formula & space group & theory & electronic permittivity \\
\hline
CsGaS$_2$ & C2/c, no. 15 & ML-HSE06 & 3.64 \\